Estimates, from a fitted model

# ML-estimated elastic constant C11 [GPa]; ML-estimated Debye temperature [kelvin]
BrO4PrSb2: 163, 299
O10Te3Zr: 139, 377
Pb0.2Sr0.8F2: 119, 337
Ta1.87Os1.13 (space group P63/mmc): 478, 318
Hf1.96Zr0.04Pt2Pb: 223, 212
AgBr0.97F0.03: 56, 148
Pd0.8Pt0.2: 265, 265
BaAgF3: 94, 224
EuTi0.97Nb0.03O3: 323, 535
In5IrNd: 146, 243
Al20.3V1.96Mo0.04: 141, 437
Fe4.8Ni2.2: 143, 385
rhombohedral Cr2CsH6In3S14 (space group R-3m): 47.4, 223
F3TlZn: 127, 292
Cr0.62Ni0.38: 264, 469
Hf0.9Te0.1: 170, 200
ordered Cs0.5K0.5Cl: 37.9, 176
Tl2Zr: 125, 202
CrTa: 374, 353
HfMn6O4Si2: 234, 442
Br13RbTi3: 17.6, 120
O8Te2Zr: 265, 489
KCsF2: 57, 230
F6SiSr: 86, 368